Within ML-DFT-r2SCAN, WHfIn₆ (P4/mmm) is found to have a rms Fermi velocity of 4.80 ×10⁵ m/s.
Li₃BaBi₂ (P-3m1) was studied in ML-DFT-r2SCAN, where its rms Fermi velocity equals 4.37 ×10⁵ m/s.
SrZnSb₂ (Pnma) was studied in ML-DFT-r2SCAN, where its rms Fermi velocity equals 3.81 ×10⁵ m/s.
LiSnTe2 (R-3m) was studied in ML-DFT-r2SCAN, where its rms Fermi velocity equals 6.36 ×10⁵ m/s.
Re₂OsIr (P-6m2) was studied in ML-DFT-r2SCAN, where its rms Fermi velocity equals 6.48 ×10⁵ m/s.
Y₃P₂As (Immm) was studied in ML-DFT-r2SCAN, where its rms Fermi velocity equals 5.99 ×10⁵ m/s.
LaNiAgRu (F-43m) was studied in ML-DFT-r2SCAN, where its rms Fermi velocity equals 4.02 ×10⁵ m/s.
SrPt₉Sn₂ (P4/mmm) was studied in ML-DFT-r2SCAN, where its rms Fermi velocity equals 3.03 ×10⁵ m/s.
TiAgBi2Sb (P3m1) was studied in ML-DFT-r2SCAN, where its rms Fermi velocity equals 4.80 ×10⁵ m/s.
Within ML-DFT-r2SCAN, Hf₃Mg₃Fe₂Ni₁₀Ir₃ (P4mm) is found to have a rms Fermi velocity of 3.20 ×10⁵ m/s.
Within ML-DFT-r2SCAN, Sr2Y3Rh2 (C2/m) is found to have a rms Fermi velocity of 3.00 ×10⁵ m/s.
Y₇Sb₂As₂ (Imm2) was studied in ML-DFT-r2SCAN, where its rms Fermi velocity equals 2.19 ×10⁵ m/s.
Within ML-DFT-r2SCAN, Lu₃Ta₄Si₄ (Immm) is found to have a rms Fermi velocity of 3.45 ×10⁵ m/s.
Ca₃Pt₄Au₂ (C2/m) was studied in ML-DFT-r2SCAN, where its rms Fermi velocity equals 5.56 ×10⁵ m/s.
Ba₄Sr₂V₃Zn₁₂Ge₉ (Pc) was studied in ML-DFT-r2SCAN, where its rms Fermi velocity equals 2.74 ×10⁵ m/s.
Nd₅Si₂Ga₈ (Pmn2₁) was studied in ML-DFT-r2SCAN, where its rms Fermi velocity equals 4.19 ×10⁵ m/s.